Predictions of a model fitted to DFT (not simulated directly)

crystal, symmetry, case, method, remark, result
Sc2HfO4S, "R-3m, No. 166", -, ML-DFT (r2SCAN), -, hole effective mass 1.0 m₀
Mg2Al, "Fddd, No. 70", -, ML-DFT (r2SCAN), -, room-temperature resistivity 8 micro-ohm cm
SmCoSi2, Cmcm, -, ML-DFT (r2SCAN), 4f levels left out, predicted Eg 0.0 eV
"Pnna GeAsSe(001) deposited on Amm2 KNbO3(010), lattice match 2", -, -, ML-r2SCAN+rVV10, this method failed a lab check, ideal work of separation (W_sep) 0.3 J m⁻²
non-crystalline S66Si28Ge6, -, -, ML-hybrid DFT (HSE06), a learned potential made the glass, predicted band gap excluding tail states 3.5 eV
amorphous Pb53Te31Ba16 oxide, -, -, ML-r2SCAN with HSE06's shift, a learned potential made the glass; this method failed a lab check, predicted Tauc bandgap Eg 3.0 eV
non-crystalline Al2O3-MgO-Nb2O5-HfO2 (molar ratio 31.4:42.9:11.4:14.3), -, -, ML-r2SCAN+rVV10, a learned potential made the glass, formation energy E_f -3.2 eV/atom
ordered MgTe0.5Se0.5(10-10) slab, "P63/mmc, No. 194", -, ML-RPBE, -, RPBE adsorption energy of OH 0.0 eV
interface between Ti3Ru and amorphous ZrO2, -, -, ML-DFT (r2SCAN), a learned potential made the glass; this method failed a lab check, effective work function 3.8 eV
non-crystalline SiO2-Y2O3-Sc2O3-TiO2 (molar ratio 69:10.1:8.9:11.9), -, -, an ML model of a learned potential, -, mass density 3.0 g/cm³
amorphous Si65Ca25B5Mg5 oxide, -, -, ML-r2SCAN+rVV10, a learned potential made the glass, Young's modulus (Y) 66 GPa
Ba7MgSe16, I41/amd, "Ba and Se on each other's sites, charge: 0", ML-r2SCAN+rVV10, -, energy required to interchange two atoms on nearby lattice sites 3.2 eV
non-crystalline ZnO/B2O3-doped SnO2 (11.3 mol% ZnO and 2.6 mol% B2O3), -, -, ML-r2SCAN+rVV10, a learned potential made the glass, Young's modulus (Y) 124 GPa
PbMn2Ti3O12, P42/n, "(310) surface, from the bulk band edges", ML-r2SCAN+U, -, ionization potential 7.3 eV
Sc15HfO24, "R-3, No. 148", -, ML-DFT (r2SCAN), -, enthalpy of formation -3.8 eV/atom
VRh36Sn23, "R3, No. 146", -, ML-DFT (r2SCAN), -, elastic shear modulus 52 GPa
Mg9Al2Fe3Sn2(111) slab, "Amm2, No. 38", -, ML-DFT (r2SCAN), -, NH3 adsorption energy (r2SCAN) -0.9 eV
Ga5Sn2Al2, "Cmce, No. 64", -, ML-DFT (r2SCAN), -, bare plasma frequency ωpl 5.6 eV
BaNaTiTaO6(01-15) slab, "R3, No. 146", -, ML-DFT (r2SCAN), -, γ_surf 1.1 J m⁻²
LaAl0.75Sc0.25O3/La0.5Bi0.5Al0.5Ga0.5O3 heterojunction grown on SrTi0.25Ge0.75O3(001), -, -, an ML model of a dielectric-dependent hybrid+SOC, this method failed a lab check, valence band lineup (first layer measured from the second layer) -0.4 eV
Cs3KZr2O6, P21/m, -, ML-DD-r2SCANH with spin-orbit coupling, -, predicted Eg 6.7 eV
"Pa-3 PdAs2(100) deposited on Fd-3m Ge(111), lattice match 3", -, -, ML-r2SCAN+rVV10, this method failed a lab check, ideal work of separation (W_sep) 1.7 J m⁻²
K2CeTeO6, "R-3, No. 148", -, ML-DFT (r2SCAN), -, hole effective mass 3.2 m₀
Ti2Ni9Te, "P4/mmm, No. 123", -, ML-DFT (r2SCAN), -, bare plasma frequency ωpl 2.2 eV
Cu2(AsO4)F, "P21/m, No. 11", -, ML-DFT (r2SCAN), -, electron band mass 12 m₀
Al2O3, R-3c, Co on Al's site, ML-PBE0, further charges may be stable, acceptor ionization energy (0/-) 3.4 eV
In0.75Al0.25As/In0.4375Al0.5625As heterojunction grown on GaSb(110), -, -, ML-HSE06+SOC, this method failed a lab check, conduction band lineup (second layer measured from the first layer) 0.3 eV
ordered Ti0.5Zr0.5O2, "Cmmm, No. 65", "neutral Zr vacancy (V_{Zr}), Zr-rich limit", ML-DFT (r2SCAN), -, formation energy 14.9 eV
Mn2FeOsO6, "R3, No. 146", "neutral O vacancy (V_{O}), O-rich limit", ML-r2SCAN+U, -, formation energy 4.2 eV
Sn5Ga3(10-10) slab, "P63/mcm, No. 193", -, ML-DFT (r2SCAN), -, work function 4.2 eV
HfTaPd, Imma, (011) surface, ML-DFT (r2SCAN), -, work function 3.7 eV
InP/Al0.875Ga0.125As0.4375Sb0.5625 heterojunction grown on InAs(001), -, -, ML-HSE06+SOC, this method failed a lab check, conduction band lineup (second layer measured from the first layer) 0.7 eV